# Machine-learning estimates for real and hypothetical materials (not calculations)

BN(100) (F-43m)/HoN(100) (Fm-3m), lattice match 2 was studied in ML-r²SCAN+rVV10 with HSE06 band edges (remark: 4f levels left out), where its valence offset (film less substrate) equals -0.70 eV.

Within ML-HSE06+SOC, the Al0.25Ga0.75As/AlAs0.3125P0.6875 interface grown on Al0.5Ga0.5P(001) (remark: this method failed a lab check) is found to have an electron barrier from the first layer into the second of -0.52 eV.

Rb2Li2Sc2Br5Cl5 [P21/c] was studied in ML-r²SCAN+rVV10, where its electron effective mass equals 9.7 electron masses.

CuAsS (010) [Imm2, #44] was studied in ML-RPBE, where its adsorption energy of S by RPBE equals 0.76 eV.